ML-r2SCAN+rVV10 gives the V$_{S}^{×}$ defect in LiSbS$_2$ in R$\bar{3}$m, rhombohedral (sulfur-rich environment) a formation energy E$_f$ of 1.79 eV. ML-r2SCAN predicts that the V$_{Nb}^{×}$ defect in Nb$_4$SeS$_3$ in P$\bar{6}$m2, hexagonal (niobium-rich environment) has a formation energy E$_f$ of 0.49 eV. ML-r2SCAN predicts that the V$_{S}^{×}$ defect in Ge$_3$Sb$_4$Se$_9$S$_3$ in R3c, rhombohedral (sulfur-rich environment) has a formation energy E$_f$ of 1.42 eV. ML-r2SCAN predicts that a neutral Ca vacancy in CaZn2Si2 in I4/mmm (Ca-rich) has a formation energy E$_f$ of 2.37 eV. ML-r2SCAN gives the V$_{Se}^{×}$ defect in Mg$_4$ZnSe$_5$ in I$\bar{4}$, tetragonal (selenium-rich environment) a formation energy E$_f$ of 4.25 eV. ML-r2SCAN predicts that the V$_{B}^{×}$ defect in CoGaB in C2/c, monoclinic (boron-rich environment) has a formation energy E$_f$ of 0.42 eV. ML-r2SCAN gives the V$_{Ir}^{×}$ defect in BaIrGa$_2$ in Cmcm, orthorhombic (iridium-rich environment) a formation energy E$_f$ of 1.61 eV. ML-r2SCAN predicts that the V$_{N}^{×}$ defect in Zr$_3$FeN in Cmcm, orthorhombic (nitrogen-rich environment) has a formation energy E$_f$ of 4.29 eV. ML-r2SCAN gives a neutral Sr vacancy in Sr2YbIrO6 in P21/c (Sr-rich) a formation energy E$_f$ of 6.90 eV. ML-r2SCAN+rVV10 predicts that the V$_{Ag}^{×}$ defect in Rb$_2$AgNbTeS$_3$ in Cc, monoclinic (silver-rich environment) has a formation energy E$_f$ of 1.32 eV. ML-r2SCAN+U gives the V$_{Pd}^{×}$ defect in Hf$_3$TiPd$_4$O$_{12}$ in Pm, monoclinic (palladium-rich environment) a formation energy E$_f$ of 1.18 eV. ML-r2SCAN gives the V$_{Sc}^{×}$ defect in YSc$_3$Te$_4$ in Pm$\bar{3}$n, cubic (scandium-rich environment) a formation energy E$_f$ of -0.24 eV. ML-r2SCAN gives the V$_{Fe}^{×}$ defect in Fe$_3$Ta in C222$_1$, orthorhombic (iron-rich environment) a formation energy E$_f$ of 2.05 eV. ML-r2SCAN predicts that a neutral O vacancy in SiO2 in P2/c (O-rich) has a formation energy E$_f$ of 5.49 eV. ML-r2SCAN predicts that the V$_{Ni}^{×}$ defect in TiNi in I4/mmm, tetragonal (nickel-rich environment) has a formation energy E$_f$ of 1.73 eV. ML-r2SCAN gives the V$_{O}^{×}$ defect in Tl$_3$O$_4$ in Fd$\bar{3}$m, cubic (oxygen-rich environment) a formation energy E$_f$ of 0.51 eV. ML-r2SCAN predicts that the V$_{Se}^{×}$ defect in Ca$_8$As$_2$Se$_5$ in Cmc2$_1$, orthorhombic (selenium-rich environment) has a formation energy E$_f$ of 4.95 eV. ML-r2SCAN gives the V$_{Ge}^{×}$ defect in La$_4$Mg$_5$Ge$_6$ in Cmc2$_1$, orthorhombic (germanium-rich environment) a formation energy E$_f$ of 2.22 eV. ML-r2SCAN predicts that the V$_{C}^{×}$ defect in antiperovskite Ni$_3$GaC (carbon-rich environment) has a formation energy E$_f$ of -0.78 eV. ML-r2SCAN+rVV10 gives the V$_{Ti}^{×}$ defect in TiSn$_3$Sb$_5$ in Pmmm, orthorhombic (titanium-rich environment) a formation energy E$_f$ of 1.96 eV. ML-r2SCAN predicts that the V$_{S}^{×}$ defect in Ag$_2$Bi$_2$Te$_3$S in C2, monoclinic (sulfur-rich environment) has a formation energy E$_f$ of 1.64 eV. ML-r2SCAN gives the V$_{Pd}^{×}$ defect in Sc$_4$PdAgGa$_2$ in C2/m, monoclinic (palladium-rich environment) a formation energy E$_f$ of 2.45 eV. ML-r2SCAN gives the V$_{Ga}^{×}$ defect in YNi$_2$Ga$_2$N in I4/mmm, tetragonal (gallium-rich environment) a formation energy E$_f$ of 1.94 eV. ML-r2SCAN predicts that the V$_{N}^{×}$ defect in CuTaN$_2$ in R$\bar{3}$m, rhombohedral (nitrogen-rich environment) has a formation energy E$_f$ of 2.36 eV.